All values below are estimates from a machine-learned model of what the named method would give, not calculations or measurements. Some random noise has been added.

The binding energy of the added interstitial that ML-predicted HSE06 assigns to a complex of one vacancy and one Bi on adjoining lattice sites in Ge after capturing the Mo_i defect (remark: all defects neutral) is about 2.57 eV.
With ML-predicted HSE06, the pairwise binding energy for SiGe with the Au_Ge substitutional defect sitting right next to substitutional S on the Si site (remark: all defects neutral) is about 1.9 eV.
[ML-predicted HSE06] The binding energy (cost of moving the two defects far apart, all species neutral) for a pair of adjacent defects in Si (Fd-3m) comprising Pt on a host lattice site and one Be atom in place of a host Si atom is about 0.7 eV.
According to ML-predicted HSE06, the defect-pair binding energy (all species neutral, positive for attraction) for a substitutional In atom and the Nb_i defect in adjacent positions in the Si (Fd-3m) lattice equals 1.3 eV.
For the binding energy (neutral pair relative to its separate neutral parts, positive if bound) for Si containing a single Ga atom replacing Si and F on a host lattice site as nearest neighbours, the ML-predicted HSE06 value is about 1.46 eV.
Estimated neutral complex binding energy for a pair of adjacent defects in germanium comprising Ag on the Ge sublattice and Li at an interstitial site (ML-predicted HSE06): about 0.7 eV.
When SiGe with one S atom in an interstitial position sitting right next to H occupying one Ge site (remark: all defects neutral) is treated with ML-predicted HSE06, the pairwise binding energy is 3.41 eV.
If ML-predicted HSE06 is used for an interstitial O atom trapped by a vacant site bordered by one Bi in substitutional positions in Ge (Fd-3m), the resulting capture energy (drop in energy on adding one neutral interstitial to the neutral cluster) is 1.6 eV.
ML-predicted HSE06 predicts the binding energy (neutral pair relative to its separate neutral parts, positive if bound) for Cl on the Si sublattice adjacent to substitutional Nb in Si to be 1.97 eV.
The ML-predicted HSE06 result for the interstitial trapping energy of Ge (Fd-3m) containing Fe at an interstitial site attached to a vacant site bordered by three Si in substitutional positions (remark: all defects neutral) is 4.49 eV.
For the binding energy (drop in energy from two distant neutral defects to one neutral pair) for Ni at a site normally held by Ge and Cr at a site normally held by Ge in adjacent positions in the SiGe (F-43m) lattice, the ML-predicted HSE06 value is 0.4 eV.
Within ML-predicted HSE06, the interstitial trapping energy for the defect in germanium made by adding interstitial Nb to a monovacancy with three C substituted in its first shell (remark: all defects neutral) comes to 5.4 eV.
The short answer is that the ML-predicted HSE06 cumulative binding energy for a vacancy with one Al and three C on neighbouring lattice sites in Si (remark: all defects neutral) is 2.45 eV.
Evaluating the sequential binding energy (energy with which the preformed neutral cluster holds one further neutral interstitial) for an extra Au atom between lattice sites added to a monovacancy with four Te substituted in its first shell in Ge with ML-predicted HSE06 gives 1.2 eV.
[ML-predicted HSE06] The pairing energy (isolated neutral defects minus neutral pair, positive if bound) for the nearest-neighbour configuration of vanadium at an interstitial site and substitutional Al on the Si site in SiGe, ordered as zinc blende (the real alloy is random) is 1.1 eV.
With exchange and correlation described by ML-predicted HSE06, the binding energy (drop in energy from two distant neutral defects to one neutral pair) for La at a site normally held by Si paired with Ru on the Ge sublattice at nearest-neighbour distance in SiGe (F-43m) is about 1.61 eV.
The ML-predicted HSE06 prediction for the complex binding energy (sum of the two neutral formation energies minus that of the neutral pair) of Hf occupying one Si site immediately neighbouring interstitial Li in SiGe is about 0.4 eV.
